| crystal | symmetry | system | method | remark | result |
|---|---|---|---|---|---|
| monoclinic LuNbO₄(010)/rock-salt SrPo(100) interface | - | - | ML-r2SCAN+rVV10 | this method failed a lab check | work of separation 0.5 J/m² |
| VNi₂Ga/β-Ga₂O₃(001) | - | - | ML-r2SCAN with HSE06 band edges | this method failed a lab check | electron barrier 0.5 eV |
| Na3GdBr6 | C2 | (100) surface | an ML model of the study of adsorption in HSE06 (starting from r2SCAN+rVV10's structures) | - | adsorption energy of CO by HSE06 -0.2 eV |
| glassy Ta₀.₈₆Si₀.₁₁Y₀.₀₃O₂.₄₂ | - | - | ML-r2SCAN | a learned potential made the glass | formation energy -2.9 eV/atom |
| bcc Ru | - | isolated Ta solute atom | ML-r2SCAN | - | heat of solution from its element -1.3 eV |
| LiAl₂Te₄ (0001) surface | R3̄m | - | ML-r2SCAN+rVV10 | - | surface energy 0.1 J/m² |
| YNiAu | C2/m | - | ML-r2SCAN, quasi-harmonic to first order | - | mean linear thermal expansion at 300 K by r2SCAN 13 10⁻⁶/K |
| TiN(001) in contact with Pd₂Si(0001) (Fe2P type) | - | - | ML-r2SCAN+rVV10 | this method failed a lab check | work of separation 1.8 J/m² |
| Ca₃MnZn₃In₃ (0001) surface | R3m | - | ML-r2SCAN | - | surface energy 0.8 J/m² |
| Ba2YPaO6 | C2/m | temperature: 300 | ML-r2SCAN | - | mean lattice thermal conductivity with one isotope of each element at 300 K by the Boltzmann equation in r2SCAN 1.9 W/(m K) |
| orthorhombic SiSe₂(100) with a tetragonal SnO₂(110) overlayer | - | - | ML-r2SCAN+rVV10 with HSE06 band edges | - | valence offset (film less substrate) -2.3 eV |
| SmNi₂In (101̄2) surface | P6₃/mmc | - | ML-RPBE | - | adsorption energy of O by RPBE -1.4 eV |